Estimates, from a fitted model

Columns: ML-estimated volume resistivity [μΩ-cm]; ML-estimated bulk modulus K [GPa]; ML-estimated mean atomic volume [Å³]
scandium manganese palladium telluride Sc0.002Mn0.038PdTe2 is 48, 62, 24
lanthanum rhodium phosphide LaRh2P2 is 90, 140, 16.9
CaCd2Ge2C is 110, 65, 19.9
zirconium gallium oxide Zr4Ga2O is 110, 140, 17.5
thallium niobium selenide TlNb2Se4 is 320, 60, 23
Mn4.5Fe0.5Al intermetallic is 190, 120, 12.8
lanthanum osmium silicide LaOs4Si12 is 110, 190, 15.0
Ca4Si3Ni3Au3 is 37, 80, 19.3
terbium manganese aluminum germanide Tb2MnAl4Ge2 is 61, 90, 18.9
cerium aluminum silicide CeAl1.77Si0.23 is 110, 76, 22
TmGe2Pt2 is 57, 150, 17.9
IrAu2 intermetallic is 10, 230, 15.8
orthorhombic manganese cobalt indium boride MnCo0.95In0.05B (Pmma) is 110, 200, 9.5
Li2Tl intermetallic is 26, 28, 19.1
Lu2S is 79, 80, 23
SmNi2B2C is 39, 180, 11.1
cerium lutetium indium oxide Ce2.85Lu0.15InO0.87 is 71, 67, 26
cadmium boride CdB2 is 16, 150, 10.5
nickel iron arsenide Ni0.5Fe1.5As is 260, 130, 12.9
Sc5Si6C is 56, 110, 16.4
Mo2PC is 36, 270, 12.4
cubic CaAl6 intermetallic (Pm-3m) is 16, 64, 19.9
SmV6Sn6 intermetallic is 180, 120, 18.7
sodium aluminum gallium silicide NaAl0.94Ga0.06Si is 1800, 41, 21